Estimated by a model fitted to DFT

* Pb(001) bonded to WSi-terminated W₅Si₃(110): surrogate r2SCAN+rVV10 (remark: this method has passed no lab check, and failed one on pairs that react) reversible work per unit area to separate the interface into two free surfaces 2.08 J/m2
* InP(110) (F-43m) deposited on BaZnO₂(01-12) (P3₁21): surrogate r2SCAN+rVV10 work per unit area to separate the interface into two free surfaces 1.28 J/m2